# Predictions of a model fitted to DFT for materials that may not exist (not simulated directly)

Crystal; Space group; Theory; Longitudinal sound velocity [km/s]
Sr2AgIr2; Immm; ML-r2SCAN; 3.67
monoclinic Al3 Ca2 Cu3 Mg1 Se9; Cm; ML-r2SCAN; 4.23
orthorhombic Cr1 Pt1 Sr2 Zn4; Amm2; ML-r2SCAN; 3.54
Eu2IrPd3Ga4; P-4m2; ML-r2SCAN; 3.86
tetragonal Ag1 Cu1 Rh5; P4/mmm; ML-r2SCAN; 5.28
monoclinic Nb1 P8 Zr3; Pm; ML-r2SCAN; 7.06
monoclinic Bi3 O12 Ti3 Y1; C2/m; ML-r2SCAN; 5.30
monoclinic P2 S3 Sn4 Sr12 Te3; C2; ML-r2SCAN; 3.97
Ni3AuB; C2/m; ML-r2SCAN; 4.85
hexagonal Ge3 La2 Ru1; P6/mmm; ML-r2SCAN; 4.56
tetragonal Ga8 Ir10 Pd5 W15 Zn12; P-4m2; ML-r2SCAN; 4.78
rhombohedral Gd1 Mn1 O1 P1; R-3m; ML-r2SCAN; 5.20